rhombohedral ZnSrO₂ (R3)
functional: ML-r²SCAN + spin-orbit coupling
spin splitting of the valence band: 2.44 meV

Sr3BiN3 (Pnma)
functional: ML-r²SCAN + spin-orbit coupling
spin splitting of the valence band: 0.00 meV

SrPb6Cu2S8 (C222)
functional: ML-r²SCAN + spin-orbit coupling
spin splitting of the valence band: 2.43 meV

monoclinic ordered Ba₁.₅Sr₁.₅SnGe₃Se (Pc)
functional: ML-r²SCAN + spin-orbit coupling
spin splitting of the valence band: 3.15 meV

triclinic YBaBF₈ (P1̄)
functional: ML-r²SCAN + spin-orbit coupling
spin splitting of the valence band: 0.00 meV

triclinic Sn₇Ag₁₇CuSe₁₄S₂O₇ (P1̄)
functional: ML-r²SCAN + spin-orbit coupling
spin splitting of the valence band: 0.00 meV

K2TaF7 (Pnma)
functional: ML-r²SCAN + spin-orbit coupling
spin splitting of the valence band: 0.00 meV

RbLuSb2O7 (Imma)
functional: ML-r²SCAN + spin-orbit coupling
spin splitting of the valence band: 0.00 meV

triclinic Zn₈TlTe₆Se₃ (P1)
functional: ML-r²SCAN + spin-orbit coupling
spin splitting of the valence band: 8.47 meV

CsPSeS5 (P-1)
functional: ML-r²SCAN + spin-orbit coupling
spin splitting of the valence band: 0.00 meV

monoclinic PuRb₃Cl₇ (Cm)
functional: ML-r²SCAN + spin-orbit coupling
spin splitting of the valence band: 1.95 meV

triclinic ZnCd₂Tl₃F₉ (P1̄)
functional: ML-r²SCAN + spin-orbit coupling
spin splitting of the valence band: 0.00 meV